Properties predicted by machine learning.

crystal, symmetry, system, functional, remark, result
amorphous Si63Al33P4 oxide, -, -, ML-r2SCAN+rVV10, a learned potential made the glass, formation energy E_f -2.98 eV per atom
BaZnF₄ (010) [Cmc2₁]/CaCd₂Sb₂ (0001) [P3̄m1] heterojunction, -, -, ML-r2SCAN+rVV10 with HSE06 band edges, -, valence band offset E_v(film) − E_v(substrate) -5.67 eV
ErTi6Ga6, P6/mmm, (10-11) surface, an ML model of the study of adsorption in HSE06+D4 (starting from r2SCAN's structures), -, HSE06+D4 adsorption energy of oxygen -2.96 eV
CoNi5Pd2, Immm, -, ML-DFT-PBEsol, -, B_0 218 GPa
AlSbO₄, Cmmm, -, ML-DFT (r2SCAN), without LO-TO splitting, highest phonon wavenumber at q = 0 (without LO–TO splitting) 812 1/cm
NbAs₂ (001) [C2/m]/YPO₄ (110) [I4₁/amd], -, -, ML-r2SCAN+rVV10 with HSE06 band edges, this method failed a lab check, n-type barrier height 2.61 eV
GaF₃, Pnma, (001)-oriented surface, ML-DFT (r2SCAN), -, E_surf 0.83 J/m2
Ca₅Al₂P₆, Pbam, temperature: 300 K, ML-DFT (r2SCAN), -, isotopically pure lattice thermal conductivity 4.6 W m⁻¹ K⁻¹